Estimated by a model fitted to DFT

With estimated r2SCAN, we obtain for migration of interstitial Zn in ZrO2 (P21/c) (monoclinic, charge +2) a migration enthalpy of 2.22 eV.

Calculations on the +4 state of interstitial Hf atoms in Sc2O3 (Ia-3) (bixbyite) with ML-estimated r2SCAN yield a migration barrier of 2.34 eV.

Calculations on the interstitial Ti atom with charge 0 in GaSb (zinc-blende) with ML-estimated HSE06 yield a long-range migration barrier of 1.17 eV.

With ML-r2SCAN, we obtain for the interstitial La atom, q = +3 in BN (hexagonal) a migration barrier of 0.83 eV.

With ML-estimated HSE06, we obtain for F in interstitial configuration [+1] in bixbyite Y2O3 an activation energy for migration of 2.62 eV.